La8O5N3 (space group R-3m) | ML-r²SCAN | estimated Eg 0.0 eV
LaNi4Al2 (space group P42/mnm) | ML-r²SCAN | estimated Eg 0.0 eV
Sc2ON (space group Fd-3m) | ML-r²SCAN | estimated Eg 0.0 eV
Y12Zr3Ga3Te13 (space group R-3m) | ML-r2SCAN+rVV10 | estimated Eg 0.0 eV